Estimated by a model fitted to DFT

Within estimated HSE, the (Be_Zr + N_O) complex in HfZrO4 (HZO) (Pc, #7) (ordered alloy) is found to have a complex binding energy ((Be_Zr-N_O)^{••} formed from Be_Zr′ + N_O^{•••}, > 0 is attractive) of 3.83 eV. Within ML-HSE, the (Nb_Cu + Zn_Cu) complex in cuprite (copper(I) oxide) (remark: shallow levels aren't counted) is found to have a (+1/+2) double donor level above the valence band of 0.85 eV. Within ML-HSE, the (Al_Ga + O_Sb) complex in GaSb (gallium antimonide) is found to have a complex binding energy (neutral defects, > 0 is attractive) of 0.48 eV. The (B_Ti + Y_Ti) complex in anatase titania was studied in ML-predicted HSE, where its complex binding energy (Fermi energy at the conduction band edge, > 0 is attractive) equals 0.29 eV. Within estimated HSE, the (O_Se + V_Se) complex in ZnSe (zinc(II) selenide) is found to have a complex binding energy (Fermi energy at mid-gap, > 0 is attractive) of 0.22 eV. Diffusion of silicon-site palladium via silicon vacancies in TiSi2 (titanium disilicide) (Fddd, #70) (C54) was studied in ML-estimated r²SCAN, where its migration barrier equals 1.29 eV. Within ML-predicted HSE, the (C_Ga + Ni_i) complex in GaN (gallium(III) nitride) is found to have a complex binding energy ((C_Ga-Ni_i)^{•••} formed from C_Ga^{•} + Ni_i^{••}, > 0 is attractive) of 0.31 eV. Within ML-HSE, diffusion of phosphorus-site selenium via phosphorus vacancies in GaP (gallium(III) phosphide) (q = +2) is found to have a migration barrier of 2.8 eV. Within estimated HSE, the (Ga_As + Ta_Ga) complex in GaAs (gallium(III) arsenide) is found to have a complex binding energy (neutral defects, > 0 is attractive) of 2.18 eV. Within ML-predicted HSE, the (Cu_Hf + Na_Hf) complex in ferroelectric orthorhombic hafnia (remark: shallow levels aren't counted) is found to have a (-6/-5) transition level above the valence band of 3.56 eV. Within estimated HSE, the (Sn_Si + Na_i) complex in β-silicon nitride is found to have a complex binding energy ((Sn_Si-Na_i)′′′ formed from Sn_Si′′ + Na_i′, > 0 is attractive) of 0.3 eV. Within estimated HSE, the (Ge_La + W_La) complex in rhombohedral LAO (R-3c, #167) is found to have a complex binding energy (neutral defects, > 0 is attractive) of 1.63 eV.